# Values estimated by a neural network for materials that may not exist (not first-principles results)

| Formula | Space group | Case | Functional | Energy of formation [eV] |
|---|---|---|---|---|
| Cd4SeS3 | R3m | neutral missing Se atom (V_Se), Se-rich | ML-DFT (r2SCAN) | 2.54 |
| FeRhNbO6 | P42212 | neutral O vacancy, O-rich | ML-r²SCAN+U | 2.16 |
| Ba2TiMoO6 | I4/mmm | neutral missing Mo atom (V_Mo), Mo-rich | ML-r²SCAN+U | 3.87 |
| Sb2RuZn3 | R-3m | neutral missing Zn atom (V_Zn), Zn-rich | ML-DFT (r2SCAN) | 0.50 |
| Zr8Co2Rh | C2/m | neutral Co vacancy, Co-rich | ML-DFT (r2SCAN) | 1.56 |
| Zn2GaAl3 | Cmcm | neutral missing Al atom (V_Al), Al-rich | ML-DFT (r2SCAN) | 0.21 |
| Ba2AuZnN | P2_1/m | neutral missing N atom (V_N), N-rich | ML-DFT (r2SCAN) | 1.27 |
| IrSnGe3 | P3_121 | neutral missing Ge atom (V_Ge), Ge-rich | ML-DFT (r2SCAN) | 0.71 |
| MnBeF4 | Cmm2 | neutral missing F atom (V_F), F-rich | ML-DFT (r2SCAN) | 6.37 |
| NaIn3Se5 | P1 | neutral missing Na atom (V_Na), Na-rich | ML-r²SCAN+rVV10 | 3.14 |
| Sr3Cd2As2Se2 | Pmn2_1 | neutral missing Se atom (V_Se), Se-rich | ML-r²SCAN+rVV10 | 4.63 |
| Zr3GeO8 | Cmmm | neutral missing O atom (V_O), O-rich | ML-DFT (r2SCAN) | 5.08 |
| Sc4HfPd5 | P4/mmm | neutral missing Pd atom (V_Pd), Pd-rich | ML-DFT (r2SCAN) | 2.03 |
| CdInAsTe | Pmn2_1 | neutral missing Te atom (V_Te), Te-rich | ML-r²SCAN+rVV10 | 2.55 |
| Bi3In5O12 | C2/m | neutral missing O atom (V_O), O-rich | ML-DFT (r2SCAN) | 3.47 |
| CaY2InN | P4/mmm | neutral missing N atom (V_N), N-rich | ML-DFT (r2SCAN) | 4.35 |
| ScBiO3 | C2/c | neutral Sc vacancy, Sc-rich | ML-DFT (r2SCAN) | 12.51 |
| ScAlNb2N4 | P-3m1 | neutral missing N atom (V_N), N-rich | ML-DFT (r2SCAN) | 4.05 |
| Mg2Ga2Se5 | P-3m1 | neutral Ga vacancy, Ga-rich | ML-r²SCAN+rVV10 | 2.83 |
| BaP2O6 | P-31m | neutral missing O atom (V_O), O-rich | ML-DFT (r2SCAN) | 4.99 |
| Y6Sc2N | Fm-3m | neutral missing N atom (V_N), N-rich | ML-DFT (r2SCAN) | 3.99 |
| InAl7N8 | Cm | neutral missing N atom (V_N), N-rich | ML-DFT (r2SCAN) | 4.44 |
| Sr3InN3 | P6_3/m | neutral missing N atom (V_N), N-rich | ML-DFT (r2SCAN) | 0.66 |
| Sr2FeMoO6 | P2_1/c | neutral missing O atom (V_O), O-rich | ML-r²SCAN+U | 4.56 |
| K4CuAgBi2 | C2/m | neutral missing Ag atom (V_Ag), Ag-rich | ML-r²SCAN+rVV10 | 0.86 |
| SrZnSn2O6 | P42/nmc | neutral Zn vacancy, Zn-rich | ML-DFT (r2SCAN) | 6.65 |
| RbNbO3 | Fmm2 | neutral Rb vacancy, Rb-rich | ML-DFT (r2SCAN) | 4.86 |
| KCuMgTe2 | P3m1 | neutral Cu vacancy, Cu-rich | ML-r²SCAN+rVV10 | -0.15 |
| SeZrCl6 | P-31c | neutral missing Cl atom (V_Cl), Cl-rich | ML-r²SCAN+rVV10 | 2.22 |
| AgIn2Te3 | Immm | neutral In vacancy, In-rich | ML-r²SCAN+rVV10 | 0.69 |
| Ba2Ir3 | Cmce | neutral Ba vacancy, Ba-rich | ML-DFT (r2SCAN) | 1.95 |
| BiIrO | I4mm | neutral missing Ir atom (V_Ir), Ir-rich | ML-DFT (r2SCAN) | -0.18 |